Estimates, from a fitted model

Table. ML-estimated bandgap [eV].
K₂Ba₃C₃O₉Cl₂, 5.80
CuHSCl, 2.61
RbGa2S4, 3.42
Ga₀.₈₆Sb₁.₁₄Se₀.₃, 0.62
K₂Ni(CO₃)₂, 4.04
orthorhombic ZnNiPt₂O₆ (#65), 2.02
Sr₂Ti₄Sc₂O₁₃, 3.19
LiSnSbS4, 1.82
Lu₂O₂S₀.₁Se₀.₉, 3.54
Ag₈SiSe₆, 1.09
Rb₀.₉K₀.₁ErCdTe₃, 1.77
Yb2Y4Ti2O13, 3.40
Rb₃Sb₁.₁₅Bi₀.₈₅Cl₉, 2.69
ZnMo0.92Ru0.08O4 (P2/c), 2.55
Sr₀.₉₂Ba₀.₀₈TbNO, 2.09
Er₃Mg₀.₅Ge₀.₂Si₀.₈S₇, 2.69